ML estimates (not calculations):

We ran ML-r2SCAN+U shifted to the HSE06 gap on MnSrSiO₄ in Cmcm, no. 63 and found that its direct-transition absorption coefficient α(589 nm) is 0 per μm.

When Rb6Pb3SeBr10 in P4/mnc is calculated with ML-r2SCAN+rVV10 shifted to the HSE06 gap, the direct-transition absorption coefficient α(589 nm) is 0 per μm.

We ran ML-r2SCAN+rVV10 shifted to the HSE06 gap on K3H2I in P-6m2 and found that its direct-transition absorption coefficient α(589 nm) is 0 per μm.

We ran ML-r2SCAN shifted to the HSE06 gap on KAtF₂ in R3̄m, no. 166 and found that its direct-transition absorption coefficient α(589 nm) is 0 per μm.

When Sr3In2O5S in P4/mmm is calculated with ML-r2SCAN shifted to the HSE06 gap, the direct-transition absorption coefficient α(589 nm) is 0 per μm.

We ran ML-r2SCAN+U shifted to the HSE06 gap on Fe₂Te₅O₁₅ in Pc, no. 7 and found that its direct-transition absorption coefficient α(589 nm) is 1 per μm.

We ran ML-r2SCAN shifted to the HSE06 gap on Mn₂SrBaH₁₈ in P31m, no. 157 and found that its direct-transition absorption coefficient α(589 nm) is 0 per μm.

When MoAg₃O₄F in Pnma, no. 62 is calculated with ML-r2SCAN shifted to the HSE06 gap, the direct-transition absorption coefficient α(589 nm) is 0 per μm.